# Output of a DFT surrogate (not first-principles results)

formula, symmetry, case, method, result
Au3Ir2Zn4, C2/m, -, ML-r²SCAN, interband ε2 (0.5 eV) 62
EuBi2O4Cl, No. 123, T = 300 K, ML-r²SCAN, lattice thermal conductivity (c) 1.48 W/(m K)
WMo3Se2S6, No. 156, -, ML-r2SCAN+rVV10, electron mass (in the ab plane) 0.42 m_e
Y2Zr, No. 5, -, ML-r²SCAN, Debye temperature of the mean phonon frequency 219 K
BaScZnGaF10, Cm, -, ML-r2SCAN+U and HSE06, largest thickness coupling k2 2.47 %
C12H6Cl2N4O5, No. 2, -, ML-r2SCAN + SOC, valence spin splitting 0.00 meV
Li2CaI4, No. 10, -, ML-r2SCAN+rVV10 shifted to the HSE06 gap, direct absorption at 589 nm 0.0 per μm
CuMo2O6, No. 162, -, ML-r²SCAN, mean field temperature 231 K